Estimates for ideal, clean interfaces

We ran ML-estimated r2SCAN+rVV10 on Rh(111) on Ni2Si(100) (Co2Si structure) (remark: this method has passed no lab check, and failed one on pairs that react) and found that its reversible work per unit area to separate the interface into two free surfaces is 4.3 J/m^2.
When the CrB4(101)/Sb2Se3(100) interface is calculated with ML-estimated r2SCAN+rVV10 (remark: this method failed a lab check: work of separation), the work per unit area to separate the interface into two free surfaces is 1.05 J/m^2.
We ran ML-estimated r2SCAN+rVV10 on the Ga(100)/NbGa3(001) interface and found that its work per unit area to separate the interface into two free surfaces is 2.3 J/m^2.
When the TlF(100)/SiGe(110) interface is calculated with ML-estimated r2SCAN+rVV10, the work per unit area to separate the interface into two free surfaces is 0.37 J/m^2.
We ran ML-estimated r2SCAN+rVV10 on C2/m TaSb2(001) on Cc Cu2SiS3(010) (remark: this method failed a lab check: work of separation) and found that its work per unit area to separate the interface into two free surfaces is 1.98 J/m^2.
When the AgLaOS(001)/YCuS2(100) interface is calculated with ML-estimated r2SCAN+rVV10, the work per unit area to separate the interface into two free surfaces is 0.98 J/m^2.
When P-6m2 MoP(0001) on I4/mmm Gd2BiO2(001) is calculated with ML-estimated r2SCAN+rVV10, the work per unit area to separate the interface into two free surfaces is 3.41 J/m^2.
When the Mg(0001)/AlP(110) interface is calculated with ML-estimated r2SCAN+rVV10 (remark: this method failed a lab check: work of separation), the work per unit area to separate the interface into two free surfaces is 1.09 J/m^2.
We ran ML-estimated r2SCAN+rVV10 on P63/mmc NbSe2(0001) on P63/mmc Ta2GaC(0001) and found that its work per unit area to separate the interface into two free surfaces is 2.41 J/m^2.
When the Ti2O(0001)/SrAs(10-10) interface is calculated with ML-estimated r2SCAN+rVV10 (remark: this method failed a lab check: work of separation), the work per unit area to separate the interface into two free surfaces is 2.35 J/m^2.
We ran ML-estimated r2SCAN+rVV10 on CuZn(110) on TiN(110) (rock salt structure) (remark: this method has passed no lab check, and failed one on pairs that react) and found that its reversible work per unit area to separate the interface into two free surfaces is 2.82 J/m^2.
When Pm-3m PrHg(100) on Pm-3m ZrRu(100) is calculated with ML-estimated r2SCAN+rVV10, the work per unit area to separate the interface into two free surfaces is 3.74 J/m^2.
When the ZrGe2(010)/PtIn2(110) interface is calculated with ML-estimated r2SCAN+rVV10, the work per unit area to separate the interface into two free surfaces is 2.13 J/m^2.
We ran ML-estimated r2SCAN+rVV10 on P-3m1 TiSe2(0001) on P-4m2 InGaSb2(112) [zincblende (110)] (remark: this method failed a lab check: work of separation) and found that its work per unit area to separate the interface into two free surfaces is 0.27 J/m^2.
When the LaCuOSe(102)/SrHfO3(001) interface is calculated with ML-estimated r2SCAN+rVV10, the work per unit area to separate the interface into two free surfaces is 1.1 J/m^2.
We ran ML-estimated r2SCAN+rVV10 on the RuAl(110)/Pd16S7(110) interface and found that its work per unit area to separate the interface into two free surfaces is 3.29 J/m^2.
We ran ML-estimated r2SCAN+rVV10 on the AuSn(10-10)/hexagonal MoS2(0001) interface (remark: this method failed a lab check: work of separation) and found that its work per unit area to separate the interface into two free surfaces is 0.46 J/m^2.
We ran ML-estimated r2SCAN+rVV10 on the Nb(110)/K(100) interface and found that its work per unit area to separate the interface into two free surfaces is 0.78 J/m^2.
When the VNi3(101)/BaTe2(101) interface is calculated with ML-estimated r2SCAN+rVV10 (remark: this method failed a lab check: work of separation), the work per unit area to separate the interface into two free surfaces is 2.77 J/m^2.
When Fdd2 Y3Ge5(010) on P-31m Ta2N(10-10) is calculated with ML-estimated r2SCAN+rVV10, the work per unit area to separate the interface into two free surfaces is 3.07 J/m^2.
When the NiMnSb(100)/hexagonal CdSe(10-10) interface is calculated with ML-estimated r2SCAN+rVV10 (remark: this method failed a lab check: work of separation), the work per unit area to separate the interface into two free surfaces is 1.4 J/m^2.
We ran ML-estimated r2SCAN+rVV10 on the Pd4Se(100)/LiZnN(100) interface (remark: this method failed a lab check: work of separation) and found that its work per unit area to separate the interface into two free surfaces is 2.39 J/m^2.
When the Mo(110)/NaCl(100) interface is calculated with ML-estimated r2SCAN+rVV10 (remark: this method failed a lab check: work of separation), the work per unit area to separate the interface into two free surfaces is 0.43 J/m^2.
We ran ML-estimated r2SCAN+rVV10 on F-43m BeTe(110) on Imma Ca3GeO(121) and found that its work per unit area to separate the interface into two free surfaces is 0.81 J/m^2.
When the MgTe(10-10)/Sb2AsS2(20-1) interface is calculated with ML-estimated r2SCAN+rVV10, the work per unit area to separate the interface into two free surfaces is 0.33 J/m^2.
We ran ML-estimated r2SCAN+rVV10 on the VRh3(111)/FeSe2(010) interface (remark: this method failed a lab check: work of separation) and found that its work per unit area to separate the interface into two free surfaces is 2.46 J/m^2.
We ran ML-estimated r2SCAN+rVV10 on the V3Sb(100)/PdTe2(0001) interface and found that its work per unit area to separate the interface into two free surfaces is 2.42 J/m^2.
We ran ML-estimated r2SCAN+rVV10 on Pm-3m TiRu(100) on P42/mnm V8N(110) and found that its work per unit area to separate the interface into two free surfaces is 5.97 J/m^2.
We ran ML-estimated r2SCAN+rVV10 on the IrGe(001)/Sm(0001) interface and found that its work per unit area to separate the interface into two free surfaces is 3.6 J/m^2.
We ran ML-estimated r2SCAN+rVV10 on the GaAs(111)B/InP(111)B interface and found that its work per unit area to separate the interface into two free surfaces is 1.62 J/m^2.
We ran ML-estimated r2SCAN+rVV10 on the PrCd(100)/CaI2(0001) interface (remark: this method failed a lab check: work of separation) and found that its work per unit area to separate the interface into two free surfaces is 0.32 J/m^2.
We ran ML-estimated r2SCAN+rVV10 on Fm-3m Ca(100) on Pm-3m Ba3SnO(100) and found that its work per unit area to separate the interface into two free surfaces is 1.27 J/m^2.